All results below come from a machine-learned surrogate that estimates what the named method would give; none is a calculation or measurement. Some random noise has been added.

Method: surrogate HSE06; property: binding energy (energy released when two neutral defects form a neutral pair); structure: a single Cr interstitial and interstitial N in adjacent positions in the Ge (Fd-3m) lattice; value: 2.4 eV.
The neutral-state binding energy that surrogate HSE06 assigns to Br substituting for Si with one C atom in an interstitial position as its nearest neighbour in SiGe (F-43m) is 1.73 eV.
In the case of the nearest-neighbour pair of N occupying one Si site and the Ge monovacancy in SiGe, ordered as zinc blende (the real alloy is random), the neutral-pair binding energy from surrogate HSE06 is 1.4 eV.
The surrogate HSE06 functional places the pair binding energy (energy of the isolated neutral defects minus that of the neutral pair) for a pair of adjacent defects in Si (Fd-3m) comprising one Fe atom in an interstitial position and P substituting for Si at 0.8 eV.
Result for interstitial N and the Nb-on-Ge substitution in adjacent positions in the SiGe lattice, surrogate HSE06 level, binding energy (cost of moving the two defects far apart, all species neutral): 3.0 eV.
The surrogate HSE06 binding energy of the added interstitial for Ge (Fd-3m) containing an interstitial Au atom attached to a complex of one vacancy and one Sb on adjoining lattice sites (remark: all defects neutral) is 4.1 eV.
